CaK2O4 (I41/a), neutral O vacancy, O-rich by ML-r²SCAN → defect formation energy 0.52 eV
KScW2O8 (potassium scandium double tungstate) (C2/c), neutral missing O atom (VO), under oxygen-rich conditions by ML-r²SCAN → defect formation energy 5.28 eV
LiBa2BiO (P63/mmc), neutral O vacancy, O-rich by ML-r²SCAN → defect formation energy 6.47 eV
NiAu2Sn4 (C2/m), neutral missing Au atom (VAu), under gold-rich conditions by ML-r²SCAN → defect formation energy 0.96 eV
Ni5PuO4(CoO3)2 (Pmc21), neutral O vacancy, O-rich by ML-r2SCAN+U → defect formation energy 3.15 eV
Co3Ni16Ir2Rh9 (Pm-3m), neutral missing Rh atom (VRh), under rhodium-rich conditions by ML-r²SCAN → defect formation energy 1.29 eV
ordered CdTe0.8S0.2 (R3m), neutral missing Cd atom (VCd), under cadmium-rich conditions by ML-r2SCAN+rVV10 → defect formation energy 2.50 eV
MnTiN2 (P-3m1), neutral missing N atom (VN), under nitrogen-rich conditions by ML-r²SCAN → defect formation energy 0.98 eV